All results below come from a machine-learned surrogate that estimates what the named method would give; none is a calculation or measurement. Some random noise has been added.

Here the E_b (energy released on pairing) for neutral defects for Cr_In-S_As in CuAu-I ordered InGaAs2 (ordered alloy) is given by ML-HSE as 0.25 eV.
Using ML-HSE, we find that the overall binding energy for the vacancy-dopant cluster Ge2Zn2V in diamond cubic Si (Fd-3m) (remark: all defects neutral) is about 4.9 eV.
The table lists the ML-HSE binding energy (neutral pair relative to its separate neutral parts, positive if bound) for the Sc_Te substitutional defect and an extra S atom on the monolayer on neighbouring sites in ML MoTe2 as 2.3 eV.
The ML-HSE number for the E_bind (isolated defects minus complex) for neutral defects of a defect pair of a carbon interstitial and a chromium interstitial in zinc blende ZnSe is 4.2 eV.
ML-HSE | Au on N's site next to interstitial Ag in Si2N2O (Cmc21) | association energy (energy cost of separating the pair) for neutral pair from neutral constituents | 3.1 eV
Applied to an interface holding C at a dose of 7.1e14 cm^-2 between K(110) and TiSi(001) (remark: not checked against measurements), ML-r²SCAN gives the relaxed interfacial work of separation as 1.0 J/m2.
In ML-HSE, the binding energy E$_{b}$ (energy cost of separating the pair) for neutral defects associated with a Co–Br defect pair (Co$_{\mathrm{i}}$–Br$_{\mathrm{Ge}}$) in zinc-blende SiGe (an ordered alloy) is 2.06 eV.
The ML-r²SCAN prediction for the segregation energy (dopant energy at the best interface site minus that inside the semiconductor) of an extra W atom between lattice sites at the Si(001) face beneath a layer of HfSn (remark: an idealized interface) is about -2.83 eV.
ML-r2SCAN+rVV10 work of adhesion (energy per area to part the interface into relaxed surfaces, leaving the impurity where the energy is lower) for Rh(001) on ScPO4(100) with S at a dose of 1.4e15 cm^-2 where the two meet (remark: this method failed a lab check: a work of adhesion's change between two substrates): 0.47 J/m2.
For the Ag(001)-on-W2C(111) interface carrying 11.2 atoms/nm² of C (remark: not checked against measurements), we find the ML-r²SCAN relaxed work of separation to be 0.81 J/m2.
As for the defect in diamond cubic silicon (Fd-3m, #227) made by adding the N_i defect to a vacancy decorated with two Te on adjacent substitutional sites, the trap binding energy (last interstitial only, all species neutral, positive if trapped) with ML-HSE comes out at about 3.0 eV.
For the E_b (energy cost of separating the pair) for neutral pair from neutral constituents for Hf on Ge's site next to interstitial Pd in diamond-cubic Ge (Fd-3m), the ML-HSE value is about 1.2 eV.
In the case of a single H interstitial sitting between the TiSi film and the Ge(110) surface (remark: an idealized interface), the minimum segregation energy (interface minus semiconductor interior, at the most favourable site) from ML-r²SCAN is -1.62 eV.
With ML-r²SCAN, the minimum segregation energy (interface minus semiconductor interior, at the most favourable site) for an interface between NiGa (CsCl type) and Ge(001) containing one Au atom in an interstitial position (remark: an idealized interface) is about -1.9 eV.
For reference, the ML-r²SCAN energy of segregation (dopant at the optimal interface site minus dopant in the semiconductor) for the Te-on-Si substitution at the Dy0.9Si0.1O1.55/SiGe(001) interface (remark: an idealized interface; a learned potential made the glass) is about -0.9 eV.
The best-site segregation energy (interface minus semiconductor interior) that ML-r²SCAN assigns to In on a host lattice site at the buried interface of Sn0.6Zn0.4O1.6-covered Si(001) (remark: an idealized interface; a learned potential made the glass) is -0.91 eV.
ML-r²SCAN puts the interface segregation energy (referenced to the dopant inside the semiconductor, negative if the best interface site attracts it) for substitutional N at the boundary between Si(110) and a film of ZrVSi (remark: an idealized interface) at -3.1 eV.
The ML-HSE result for the binding energy (positive if they attract) (between neutral defects) of interstitial Li next to interstitial Zr in diamond cubic Si (Fd-3m) is 0.33 eV.
